Neural-network predictions for real and hypothetical materials (not simulated directly).

* (100) orthorhombic CeSCl surface [Pnma], from the bulk band edges: ML-r2SCAN+rVV10 ionization potential (IP) 5.35 eV
* (101) orthorhombic FeK2F5 surface [Pnma], from the bulk band edges: ML-r2SCAN+U ionization potential (IP) 6.99 eV
* NaBiTiO4 [P2/c], (11-1) surface, from the bulk band edges: ML-HSE06 ionization potential (IP) 6.25 eV
* (110) orthorhombic ordered In0.5Al0.5P surface [Pbcm], from the bulk band edges: ML-HSE06 ionization potential (IP) 5.81 eV
* (001) tetragonal BeLi2SiS4 surface [I-42m], from the bulk band edges: ML-HSE06 ionization potential (IP) 5.20 eV
* (100) tetragonal SbCrO4 surface [I41md], from the bulk band edges: ML-r2SCAN+U ionization potential (IP) 7.23 eV
* monoclinic calcium orthogermanate (Ca2GeO4) [P21/c], (011) facet, from the bulk band edges: ML-HSE06 ionization potential (IP) 7.07 eV
* triclinic niobium trisulfide (NbS3) [P-1], (01-1) facet, from the bulk band edges: ML-HSE06 ionization potential (IP) 5.20 eV
* Hg2AgAlSe4 [I-42m], (001) surface, from the bulk band edges: ML-r2SCAN+rVV10 ionization potential (IP) 5.45 eV
* (10-11) rhombohedral TiPbNaRbO4 surface [R3], from the bulk band edges: ML-r²SCAN ionization potential (IP) 4.63 eV
* (20-21) hexagonal YHSe surface [P63/mmc], from the bulk band edges: ML-r²SCAN ionization potential (IP) 5.07 eV
* (1-11) triclinic WZn3O5 surface [P1], from the bulk band edges: ML-r²SCAN ionization potential (IP) 5.10 eV